Machine-learning estimates, not calculations

surrogate HSE06 gives Ca on Si moving with a neighbouring V_Si in the -2 charge state in 4H-SiC a migration enthalpy of 3.83 eV.